Surrogate-model predictions

{"formula": "monoclinic hafnium(IV) oxide", "sg": "P21/c", "case": "sodium in an interstitial position complexed with a tantalum substitutional on hafnium", "xc": "estimated HSE06", "complex binding energy (positive means attraction) for Fermi level at the host's own trapped hole's level [eV]": -0.11}
{"formula": "4H-carborundum", "sg": "P63mc", "case": "vacancy-mediated oxygen diffusion on the silicon sublattice, doubly positive", "xc": "ML-predicted r2SCAN", "migration barrier [eV]": 7.3}
{"formula": "alpha-Al2O3", "sg": "R-3c", "case": "P on O's site next to Zr on Al's site", "xc": "estimated HSE06", "remark": "shallow levels aren't counted", "acceptor ionization energy (0/1-) [eV]": 6.72}